In3AlTa2 (Pmc21)
functional: ML-r²SCAN+rVV10
permittivity at 633 nm (ε1): 2.5

GePtCu2 (Cmcm)
functional: ML-r2SCAN
permittivity at 633 nm (ε1): -5.9